The numbers that follow are not calculations or measurements: all are machine-learned estimates of what the specified method would give. Some random noise has been added.

Estimated segregation energy per dopant atom for interstitial Co at the plane of contact between Ga and Si(110) (remark: an idealized interface) (surrogate r2SCAN meta-GGA): -2.3 eV.
For the Se-on-Si substitution at the buried interface of La4Rh3-covered Si(111) (remark: an idealized interface), the dopant segregation energy (positive if the dopant prefers the semiconductor interior to every interface site) expected from surrogate r2SCAN meta-GGA is -2.43 eV.
Based on surrogate HSE06 hybrid DFT, the binding energy of the complex (> 0 is attractive) for neutral defects for a vacancy of Ge next to Co on Ge's site in diamond-cubic Ge (Fd-3m) is estimated at 0.78 eV.
Surrogate HSE06 hybrid DFT | S-site H next to Zr at an interstitial site in zincblende zinc sulphide (F-43m, cubic) | Eb (neutral defects, positive means attraction) | 3.04 eV
With the surrogate r2SCAN meta-GGA functional, the relaxed work of adhesion for a layer of Ru(0001) on a substrate of rutile-type RuO2(101) with C at an areal density of 3.1 nm^-2 sandwiched between them (remark: not checked against measurements) works out to 1.9 J/m^2.
Turning to α-germanium containing an interstitial Ru atom attached to a vacancy whose nearest neighbours include three Sn, the surrogate HSE06 hybrid DFT interstitial detachment energy (cost of moving the added interstitial far from the cluster, all species neutral) amounts to 2.25 eV.
The relaxed separation work obtained with surrogate r2SCAN+rVV10 for Sb(0001) on S-terminated 211 MAX-type Ti2SC(0001) with Ti at a dose of 2.8e14 cm^-2 between them (remark: this method has passed no lab check, and failed one on pairs that react) is about 1.0 J/m^2.
[surrogate r2SCAN meta-GGA] The interfacial dopant segregation energy for N substituting for Si where TiRu (relaxed from COD 1537946) meets Si(001) (remark: an idealized interface) is about -2.4 eV.
The surrogate r2SCAN meta-GGA film-substrate work of separation (including relaxation, with the impurity remaining on the surface where it is more stable) for the interface between Mg(0001) and FeB-type TiB(210) containing C at 6.4 atoms per nm² (remark: not checked against measurements) is about 1.86 J/m^2.
What does surrogate r2SCAN+rVV10 give for the relaxed film-substrate work of separation of a layer of CuAu(101) on a substrate of rhombohedral oxyfluoride-type YOF(0001) with S at 0.94 monolayer coverage sandwiched between them (remark: this method failed a lab check: a work of adhesion's change between two substrates)? 0.36 J/m^2.
The surrogate HSE06 hybrid DFT functional places the binding energy Eb (positive = bound) for neutral pair from neutral constituents for the Cu_Ge–As_Ge complex in diamond-cubic germanium at 1.53 eV.
For rhombohedral MoB2-type MoB2(10-14) coated with Pd(111), with a sheet density of 1.4e14 C atoms per cm² at the boundary (remark: this method has passed no lab check, and failed one on pairs that react), the relaxed work of separation (cost per unit area of detaching the film, with the impurity on the more favourable face) at the surrogate r2SCAN+rVV10 level of theory is 3.41 J/m^2.
Applied to a complex of a substitutional Sb impurity and a substitutional Fe impurity in Si-I, surrogate HSE06 hybrid DFT gives the binding energy (positive if they attract) (between neutral defects) as 1.55 eV.
For the O_i–Zr_i complex in cassiterite (tin dioxide), the surrogate HSE06 hybrid DFT pairing energy (energy released on pairing) for neutral defects is about 3.31 eV.
